Machine-learning estimates (not calculations):

When interstitial H in TaRuSb (F-43m) is calculated with ML-r2SCAN with HSE06 band edges (remark: further charges may be stable), the (+/0) CTL above the VBM is 1.27 eV. We ran ML-HSE06 hybrid DFT on LiBiZnF6 (#2) and found that its predicted electronic band gap is 6.23 eV. We ran ML-r2SCAN meta-GGA on Na4CaY15 (#123) and found that its bulk modulus K is 29.9 GPa. When GaAs0.5Sb0.5/Zn0.625Mg0.375Se on InP(001) is calculated with ML-HSE06 + spin-orbit coupling (remark: this method failed a lab check), the electron barrier from GaAs0.5Sb0.5 into Zn0.625Mg0.375Se is 0.20 eV.